Estimates from a network trained on simulations for real and hypothetical materials (not calculations):

BaMg2ZnS4 (I-42m), (112) surface, from the bulk band edges; ML-HSE; E_vac − E_VBM: 6.14 eV
Ba2AcPaAs4(001) (P2/m, No. 10); ML-r2SCAN+rVV10; specific surface energy: 0.76 J m⁻²
amorphous Sc51La30Si19 oxide; ML-HSE (remark: a learned potential made the glass); estimated Eg (with band tails): 5.32 eV
KYBeF6 (P21/m, No. 11); ML-r²SCAN; heat of formation: -3.85 eV per atom
amorphous aluminum zinc barium boron oxide (Zn/(Al+Zn+Ba+B) = 0.09, Ba/(Al+Zn+Ba+B) = 0.07, B/(Al+Zn+Ba+B) = 0.04); ML-r2SCAN with HSE06's shift (remark: a learned potential made the glass; this method failed a lab check); estimated optical band gap (Tauc): 5.11 eV
nickel monoaluminide (110)/bismuth telluride monolayer junction; ML-r2SCAN+rVV10 with HSE06 band edges (remark: this method failed a lab check); Schottky barrier height for electrons: -0.73 eV
amorphous Ni89Sc11 oxynitride with 55% N; ML-r²SCAN (remark: a learned potential made the glass); low-frequency dielectric constant: 16.3
P41212 TeO2(110) on P-3m1 SrZn2P2(0001); ML-r2SCAN+rVV10 (remark: this method failed a lab check); work of interfacial separation: 0.69 J m⁻²
SrAsF5 (Cc, No. 9); ML-r²SCAN; r2SCAN electronic dielectric constant: 2.30
LaAl2Au3Se2S4 (Fdd2, No. 43); ML-r2SCAN+rVV10; hole effective mass: 1.00 m_0
Li2SrGeSe4(100) (I-42m, No. 121); ML-r2SCAN+rVV10; E_vac − E_VBM: 6.35 eV
Ni2TePt6Se4 (Ibam, No. 72); ML-HSE; estimated E_gap: 0.00 eV
fluorite calcium fluoride (111) grown on tetragonal Si3Ge(112) [diamond structure (110)]; ML-r2SCAN+rVV10 with HSE06 band edges; VBM of CaF2 relative to Si3Ge: -6.14 eV
rhombohedral thorium(IV) nitride (0001) grown on rhombohedral KErS2(0001); ML-r2SCAN+rVV10 with HSE06 band edges (remark: 4f levels left out); VBM of Th3N4 relative to KErS2: -1.61 eV
amorphous aluminum magnesium oxide (Mg/(Al+Mg) = 0.12); ML-r2SCAN+rVV10 (remark: a learned potential made the glass); elastic modulus (E): 154 GPa
Y4AlCo6Cu2Pd2 (P-3); ML-r²SCAN; estimated E_gap: 0.00 eV